Estimates, from a fitted model

Columns: ML-estimated band gap E_g [electron volts]; ML-estimated mean atomic volume [Å³]; ML-estimated enthalpy of formation ΔH_f [eV per atom]; ML-estimated highest zone-center phonon frequency [cm⁻¹]; ML-estimated thermal conductivity [W/(m K)]
BaCa5S6 = 4.1 24.7 -2.5 290 5.2
LaRhSe$_{3}$ = 0.61 22.0 -1.3 230 1.56
Ag6K12S20Sb2Ti3 = 1.8 26.3 -1.1 434 0.53
Gd$_{4}$Ti(SO)$_{4}$ = 1.1 17.76 -3.0 584 1.56
GeS$_{4}$Sn$_{2}$ = 1.9 24.9 -0.45 398 1.08
Mn$_{2}$TlSe$_{2}$ = 1.7 23.8 -0.66 233 1.23
Nd$_{0.5}$La$_{0.5}$FeO$_{3}$ = 2.1 12.08 -2.8 669 3.97
AgCaGaF$_{6}$ = 5.6 13.57 -2.9 558 1.43
Ba$_{3}$ZrRuCO$_{9}$ = 1.7 14.10 -2.8 1217 1.80
K$_{2}$AgPS$_{4}$ = 2.8 25.5 -0.9 587 0.65
Ag$_{6}$AsO$_{5}$Cl = 1.8 15.79 -0.61 687 0.74
Ge$_{0.83}$Sn$_{0.17}$Se = 1.0 24.0 -0.31 225 0.77
Cs$_{2}$GeCl$_{3}$I$_{3}$ = 1.7 36.8 -1.3 297 0.437
Sb$_{3}$FeH$_{9}$Br$_{3}$ = 2.0 17.76 -0.21 1861 1.46
Si4As4Rh = 1.4 18.77 -0.33 453 7.4
BaSrMgAs$_{2}$ = 1.4 29.9 -1.2 263 1.26
ErAgI$_{4}$ = 3.1 36.9 -1.2 156 0.449
LiY$_{0.8}$Sc$_{0.2}$Mo$_{3}$O$_{8}$ = 1.4 11.38 -2.5 848 4.16
Mg$_{2}$GeS$_{4}$ = 3.2 20.5 -1.2 440 2.12
Mn$_{0.07}$Zn$_{0.93}$Se (F-43m) = 2.7 22.8 -0.8 236 6.0
Ni$_{3}$TeS$_{6}$ = 0.70 17.33 -0.36 418 3.53
Y$_{2}$Tl$_{3}$Sb$_{3}$P$_{6}$Se$_{21}$ = 1.6 27.4 -0.52 440 0.65
K$_{0.3}$Cs$_{0.7}$B$_{3}$O$_{5}$ = 6.3 13.11 -2.7 1609 2.62
La$_{0.9}$Ce$_{0.1}$P$_{3}$O$_{9}$ = 7.7 13.76 -2.9 1273 3.16